Learned estimates of DFT results (not simulated directly):

Task: estimate the ML-r²SCAN+rVV10 result for amorphous Si51Hf38Ca11 oxynitride with 17% N (remark: a learned potential made the glass).
Answer: ΔE_f -2.93 eV/atom

Q: What does ML-r2SCAN give for amorphous Al54Te36Mg10 oxide (remark: a learned potential made the glass)?
A: The estimated band gap E_g including band-tail states is 2.95 eV.